orthorhombic NaVIn$_6$O$_{11}$ [Pnma] was studied in ML-r²SCAN, where its predicted energy band gap equals 0.2 eV. Within ML-r2SCAN+rVV10 with HSE06 band edges, I-42m Cu2HgSiTe4(001) on I-42d CdSnP2(100) is found to have a ΔE$_v$ (film relative to the substrate) of 0.4 eV.